Neural-network predictions for known or invented materials

| Formula | Symmetry | Theory | Electron band mass [m_e] |
|---|---|---|---|
| Rb<sub>4</sub>YSi<sub>2</sub>Br<sub>15</sub> | P6<sub>3</sub> | ML-r2SCAN+rVV10 | 1.2 |
| K<sub>2</sub>Ca<sub>3</sub>Cl<sub>8</sub> | C2/m | ML-DFT-r2SCAN | 0.5 |
| Ba<sub>3</sub>CePt<sub>2</sub>O<sub>9</sub> | P4<sub>3</sub>22 | ML-r2SCAN+U | 33 |
| ZnCo<sub>2</sub>MnO<sub>4</sub> | Fddd | ML-r2SCAN+U | 0.4 |
| InGaF<sub>4</sub> | C2/c | ML-DFT-r2SCAN | 0.6 |
| K2SiTe3O12 | R-3m | ML-DFT-r2SCAN | 0.4 |
| Ag<sub>3</sub>BeF<sub>5</sub> | I4/mcm | ML-DFT-r2SCAN | 0.5 |
| Zr<sub>15</sub>TiO<sub>32</sub> | P1 | ML-DFT-r2SCAN | 16 |
| ZnAl<sub>2</sub>SnO<sub>6</sub> | C2/m | ML-r2SCAN, without spin-orbit coupling, over all directions | 0.4 |
| Cs<sub>7</sub>RaAl<sub>7</sub>H<sub>16</sub> | Pm | ML-DFT-r2SCAN | 1.0 |
| Cs<sub>2</sub>ScF<sub>5</sub> | P4/mmm | ML-DFT-r2SCAN | 3 |
| SrLuScBi<sub>2</sub>O<sub>7</sub> | P-1 | ML-DFT-r2SCAN | 0.8 |